Estimates, from a fitted model

Columns: ML-estimated C11 [GPa]; ML-estimated total thermal conductivity [W/(m K)]; ML-estimated volume per atom [Å³]; ML-estimated bulk modulus [GPa]
SrAg3Br5 = 42, 0.29, 28, 27.5
C3SiTi2 = 400, 25, 10.8, 200
Cl3ILi2 = 25, 0.9, 24, 15.8
LiI0.25Cl0.75 = 40, 1.3, 20, 27.7
Cu0.07Ni0.93 = 270, 140, 10.9, 184
Ni0.99Mg0.01CO3 = 300, 7.2, 9.0, 134
FeSi1.96Ga0.04 = 320, 13, 12.5, 168
Cl2CsK = 38, 1.4, 35, 17.1
O9RbTaTb4 = 220, 1.4, 14.6, 134
Pt2Se7Tb2 = 110, 2.2, 23, 63
Br6IOsRb3 = 19, 0.48, 35, 11.8
GaK3Se3 = 33, 1.0, 32, 19.2
Cd2Ge = 90, 12, 23, 59
Pt0.96Pd0.04 = 350, 65, 15.1, 287
Na2SrCrP2O8 = 130, 2.1, 12.2, 74
Ti(TeO4)2 = 210, 5.8, 12.0, 99
Fe0.644Ni0.276O = 260, 7.2, 9.9, 164
Nb0.2Mo0.8 = 410, 120, 15.9, 245
Dy2ErO7P = 270, 2.0, 12.5, 155
B2CLuRh2 [No. 139] = 300, 24, 11.8, 219
AlC2Mo5 = 400, 20, 12.8, 250
Bi0.8Ga0.2 = 60, 8, 31, 38.9
Al0.5Pt3.5 = 330, 36, 14.8, 273
Ni3Sc = 220, 27, 12.8, 150
BGa3As3.85P0.15 = 140, 9, 20, 88
SbTe0.94S0.06 = 73, 0.76, 31, 37.4
Fe4Ge12NYb7 = 160, 1.6, 18.3, 93
K0.97Li0.03 = 4.2, 79, 72, 3.43
ClGa = 32, 1.3, 26, 17.6
CoNi5Tm = 230, 39, 13.0, 158
MnPd2Tl = 120, 29, 16.4, 114
Zn7SiO12 = 170, 4.7, 12.2, 135